Rough figures, taken from calculations and perturbed at random

Q: What does approximate HSE06 give for the first-neighbour pair formed by La at a site normally held by Ca and an extra F atom between lattice sites in CaF2 in Fm-3m?
A: The transition level above valence band (+1/0) is 1.04 eV.

Task: estimate the approximate HSE06 result for a complex of F substituting for O and Zn in place of one Al atom in α-Al2O3 in R-3c.
Answer: (0/-2) level measured from the valence band maximum 7.91 eV

Q: What does approximate HSE06 give for a complex of silicon in place of one hafnium atom and a missing oxygen atom in HfZrO4 in Pc (an ordered alloy)?
A: The ε(+2/0) − E_V is 4.34 eV.

Q: What does approximate HSE06 give for the C_O-F_O pair in ferroelectric orthorhombic HfO2 (remark: the host may rearrange around C_O–F_O(+5); C_O–F_O(+5) may not be converged)?
A: The position of the +5/+4 level above the VBM is 2.17 eV.